formula	space group	method	effective mass of electrons [m₀]
trigonal TiV2O4	No. 164	ML-r²SCAN+U	4